Surrogate-model predictions for real and hypothetical materials (not simulated directly)

## hexagonal MoPt$_2$Ga$_3$ (space group P6/mmm)
ML-r²SCAN results
plasma frequency along the direction where it is highest: 5.5 eV